Neural-network predictions for real and hypothetical materials (not first-principles results)

Calculations on the Te–Mg antisite pair in MgP4Te (No. 7) (charge: 0) with ML-r2SCAN+rVV10 yield a ΔE for site exchange of a nearby atom pair of 2.2 eV.
Calculations on a (001)-oriented surface of La2SiGa10 (No. 139) with ML-DFT-r2SCAN yield a WF of 4.3 eV.
With ML-DFT-r2SCAN, we obtain for a (100)-oriented surface of IrGeB (No. 14) an E_surf of 1.1 J m⁻².
Calculations on a β-Al1.5Ga0.5O3/β-Al1.25In0.25Ga0.5O3 heterostructure, coherently strained to (001)-oriented β-Al1.25Ga0.75O3 with an ML model of a dielectric-dependent hybrid + spin-orbit coupling (remark: this method failed a lab check) yield a VBO (β-Al1.5Ga0.5O3 − β-Al1.25In0.25Ga0.5O3) of -0.2 eV.